# Properties predicted by machine learning for known or invented materials (not simulated directly)

trigonal PrRb2Te2Br [P321, no. 150] was studied in ML-HSE06 (remark: 4f levels left out), where its predicted E<sub>gap</sub> equals 2.4 eV.

C<sub>8</sub>H<sub>14</sub>O<sub>2</sub>Se<sub>2</sub> [P-1, triclinic] was studied in ML-HSE06, where its predicted E<sub>gap</sub> equals 4.2 eV.

AgMgRuF<sub>6</sub> [P-31c, trigonal] was studied in ML-HSE06, where its predicted E<sub>gap</sub> equals 2.6 eV.

Mg<sub>13</sub>Zn<sub>2</sub>In<sub>9</sub>Ni<sub>4</sub>Pt<sub>2</sub> [P-42<sub>1</sub>m, tetragonal] was studied in ML-HSE06, where its predicted E<sub>gap</sub> equals 0.0 eV.

Hf3Ga5Ni4Ir5Pt3 [F-43m] was studied in ML-HSE06, where its predicted E<sub>gap</sub> equals 0.0 eV.

Gd<sub>8</sub>Ga<sub>7</sub>CoI<sub>4</sub> [C2/m, monoclinic] was studied in ML-HSE06, where its predicted E<sub>gap</sub> equals 0.0 eV.

Within ML-HSEsol, Ba<sub>3</sub>AlN<sub>3</sub> [Pnma, orthorhombic] is found to have a predicted E<sub>gap</sub> of 1.8 eV.

BiScCl<sub>6</sub> [R3, rhombohedral] was studied in ML-G0W0 with spin-orbit coupling, where its predicted E<sub>gap</sub> equals 5.5 eV.